Estimated by a model fitted to DFT

Crystal; Method; Remark; Ideal work of separation (W_sep) [J m⁻²]
I4/mmm Pt2Si(100) on Fdd2 Sr3As4(110); ML-r²SCAN+rVV10; this method failed a lab check: work of separation; 1.68
AgAlTe2(110) (I-42d) grown on KCl(110) (Fm-3m); ML-r²SCAN+rVV10; -; 0.53
Pnma Co2Si(001) on Pm-3m LaPb3(100); ML-r²SCAN+rVV10; -; 2.31
CaCO3(10-11) (R-3c) grown on GaN(11-20) (P6_3mc); ML-r²SCAN+rVV10; -; 0.95